ML-r2SCAN+rVV10 gives BiOCl(001) with an AgMg(110) overlayer (remark: this method failed a lab check) a W$_{sep}$ of 0.4 J/m^2.

ML-r2SCAN+rVV10 gives monolayer ZrS3 on Ir(111) an ideal work of separation (unrelaxed) of 2.0 J/m^2.

ML-r2SCAN on a learned potential's paths predicts that O$_\text{i}$ diffusion in tetragonal ZnV$_2$O$_6$ (zinc vanadium oxide) [P4$_2$/mnm] (path: the easiest) has a migration energy of 0.7 eV.

ML-DFT-r2SCAN gives Sr5La3 [P4/mmm] an estimated band gap of 0.0 eV.